Learned estimates of DFT results for known or invented materials (not simulated directly).

Calculations on MgO$_5$Sn$_2$ (P3m1, #156) with ML-r²SCAN yield a B$_0$ of 140 GPa.
With an ML model of a dielectric-dependent hybrid + SOC, we obtain for the β-Al$_{1.25}$In$_{0.5}$Ga$_{0.25}$O$_3$/β-Al$_{1.25}$In$_{0.25}$Ga$_{0.5}$O$_3$ heterojunction, ($\bar{2}$01) orientation, at the in-plane lattice constant of β-Al$_{0.75}$In$_{0.5}$Ga$_{0.75}$O$_3$ (remark: this method failed a lab check) a VBM of the first layer relative to the second layer of 0.2 eV.
With ML-r²SCAN+rVV10, we obtain for La$_2$Te (Cmcm, #63) a formation energy per atom of -1.2 eV atom⁻¹.
With ML-r²SCAN+rVV10, we obtain for O$_6$Pb$_2$Si (Pnma, #62) a predicted energy gap of 0.4 eV.